Neural-network predictions (not simulated directly):

When ZnSe/AlAs0.6875P0.0625Sb0.25 on GaSb(001) is calculated with ML-HSE06 + spin-orbit coupling (remark: this method failed a lab check), the conduction band offset of the second layer with respect to the first layer is 0.3 eV.
We ran ML-r2SCAN+rVV10 on tetragonal AuLa<sub>5</sub>Te<sub>4</sub> [I4/m, #87] and found that its bare plasma frequency ω<sub>pl</sub> is 1.6 eV.
When Gd3Si5 on SiGe(001) is calculated with ML-r2SCAN with HSE06 band edges (remark: this method failed a lab check; 4f levels left out), the Schottky barrier height for electrons is 0.4 eV.
When the (121) face of orthorhombic AuO<sub>3</sub>Sm [Pnma, #62] is calculated with ML-r2SCAN meta-GGA (remark: 4f levels left out), the ionization potential is 6.0 eV.
We ran ML-r2SCAN meta-GGA on the PdSb<sub>2</sub>–Ge(111) interface and found that its specific interfacial energy is 0.7 J/m^2.
When the Si<sub>0.46875</sub>Ge<sub>0.53125</sub>/Hg<sub>0.0625</sub>Cd<sub>0.9375</sub>Se heterojunction, pseudomorphic on InAs(001) is calculated with ML-HSE06 + spin-orbit coupling (remark: this method failed a lab check), the valence band offset of the first layer with respect to the second layer is 1.1 eV.
When rhombohedral Ac<sub>4</sub>O<sub>12</sub>Ti<sub>3</sub> [R-3, #148] (at 300 K) is calculated with ML-r2SCAN meta-GGA, the lattice thermal conductivity without isotope scattering is 2.6 W m⁻¹ K⁻¹.
We ran ML-r2SCAN+rVV10 with HSE06 band edges on P-6m2 ZrTe(10-10) on C2/m Lu2Si2O7(110) (remark: this method failed a lab check) and found that its Schottky barrier height for electrons is 3.3 eV.